Machine-learning estimates, not calculations

Crystal & Space group & Case & Theory & Result \\
\hline
Si & Fd-3m & C_Si bound to a nearest-neighbour Si vacancy in the -1 charge state, diamond-cubic & ML-predicted r2SCAN & migration energy 2.52 eV \\
Ge-I & - & Li interstitial beside a K interstitial & ML-HSE06 & association energy for K_i(+1) + Li_i(+1) → K_i–Li_i(+2) -0.16 eV \\
ZrSiO4 & I41/amd & Ta interstitial with charge +2, zircon-type & estimated HSE06 & activation energy for migration 0.54 eV \\
zinc-blende ZnS & - & interstitial Bi in charge state +1 & surrogate HSE06 & migration barrier 0.87 eV \\